formula & theory & remark & dielectric constant κ (static) \\
\hline
non-crystalline Ta–Hf–Si–O (21.2 at.% Ta, 6.9 at.% Hf, 1.8 at.% Si and 70.2 at.% O) & ML-r2SCAN meta-GGA & a learned potential made the glass & 17 \\